trigonal rubidium gallium chloride RbGa3Cl8 (space group No. 143) / ML-r²SCAN + spin-orbit coupling / valence-band spin splitting: 0.70 meV
triclinic NaSbSO6 (space group No. 2) / ML-r²SCAN + spin-orbit coupling / valence-band spin splitting: 0.00 meV
triclinic S16H24I4N2Zn (space group No. 1) / ML-r²SCAN + spin-orbit coupling / valence-band spin splitting: 12.72 meV
triclinic C28H26Cl6N4Pt (space group No. 2) / ML-r²SCAN + spin-orbit coupling / valence-band spin splitting: 0.00 meV
K7Mg4CdCo7Pt7O33 (space group Cc) / ML-r²SCAN + spin-orbit coupling / valence-band spin splitting: 0.39 meV
orthorhombic (NO)(IOF4) (space group No. 62) / ML-r²SCAN + spin-orbit coupling / valence-band spin splitting: 0.00 meV
orthorhombic K6MgZnTeO8 (space group No. 33) / ML-r²SCAN + spin-orbit coupling / valence-band spin splitting: 0.02 meV
Cs3Ca2PaS6 (space group C2/m) / ML-r²SCAN + spin-orbit coupling / valence-band spin splitting: 0.00 meV
orthorhombic rubidium indium phosphide Rb3InP2 (space group No. 72) / ML-r²SCAN + spin-orbit coupling / valence-band spin splitting: 0.00 meV
Hg2W5O16 (space group P2/c) / ML-r²SCAN + spin-orbit coupling / valence-band spin splitting: 0.00 meV
trigonal barium cadmium protactinium oxide Ba3CdPa2O9 (space group No. 164) / ML-r²SCAN + spin-orbit coupling / valence-band spin splitting: 0.00 meV
Ag3SbTe2S2 (space group C2) / ML-r²SCAN + spin-orbit coupling / valence-band spin splitting: 65.94 meV
monoclinic Be2(NO3)3F (space group No. 5) / ML-r²SCAN + spin-orbit coupling / valence-band spin splitting: 0.01 meV
CdNiO2 (space group Pmn21) / ML-r²SCAN + spin-orbit coupling / valence-band spin splitting: 0.04 meV
orthorhombic Tl3TaTe2Se2 (space group No. 35) / ML-r²SCAN + spin-orbit coupling / valence-band spin splitting: 34.38 meV
orthorhombic potassium wolframate (space group No. 62) / ML-r²SCAN + spin-orbit coupling / valence-band spin splitting: 0.00 meV
monoclinic Ca2GeP2 (space group No. 14) / ML-r²SCAN + spin-orbit coupling / valence-band spin splitting: 0.00 meV
hexagonal W3Se2S4 (space group No. 187) / ML-r²SCAN + spin-orbit coupling / valence-band spin splitting: 91.86 meV
orthorhombic chlorine trifluoride (space group No. 62) / ML-r²SCAN + spin-orbit coupling / valence-band spin splitting: 0.00 meV
monoclinic ordered Sr3Hf0.5Ti0.5HN3 (space group No. 15) / ML-r²SCAN + spin-orbit coupling / valence-band spin splitting: 0.00 meV
C8H12BClN4Se2Zn (space group P-1) / ML-r²SCAN + spin-orbit coupling / valence-band spin splitting: 0.00 meV
orthorhombic Nb2Ga2Mo3Pb2SO22 (space group No. 43) / ML-r²SCAN + spin-orbit coupling / valence-band spin splitting: 0.16 meV
rhombohedral CaLaPTe (space group No. 160) / ML-r²SCAN + spin-orbit coupling / valence-band spin splitting: 0.00 meV
CsGeClF2 (space group P63/m) / ML-r²SCAN + spin-orbit coupling / valence-band spin splitting: 0.00 meV